Estimates for ideal, clean interfaces

compound	functional	remark	work of separation [J/m²]
Imma Zn2SnO4(001) [spinel (100)] on I4/mmm Bi2O2Se(101)	surrogate r2SCAN+rVV10	-	1.17
orthorhombic YAlO3(001) deposited on rhombohedral NdAlO3(11-20)	surrogate r2SCAN+rVV10	-	3.41
Im-3m Fe(110) on Pnma Sb2Se3(101)	surrogate r2SCAN+rVV10	this method failed a lab check: work of separation	2.34
tetragonal TiAl(110) deposited on rhombohedral NaHoS2(0001)	surrogate r2SCAN+rVV10	this method failed a lab check: work of separation	0.71
Cmcm FeAl6(100) on Pnnm CaCl2(010)	surrogate r2SCAN+rVV10	this method failed a lab check: work of separation	0.46
cubic Nb3Sn(110) deposited on cubic Pd(100)	surrogate r2SCAN+rVV10	-	5.12
Si3N4(10−10) (β-silicon nitride structure) covered by Tl(0001)	surrogate r2SCAN+rVV10	this method failed its lab check	0.81
tetragonal Mo3B2(201) deposited on cubic FeNi3(110)	surrogate r2SCAN+rVV10	-	4.77